Output of a DFT surrogate for materials that may not exist (not calculations):

When Co2Si3Se3 (space group R-3, rhombohedral) is calculated with ML-HSE06 hybrid DFT, the electronic dielectric constant is 13.7.
We ran ML-r2SCAN meta-GGA on Ca3Ag2GeS8 (space group P-3c1, trigonal) and found that its incompressibility is 53 GPa.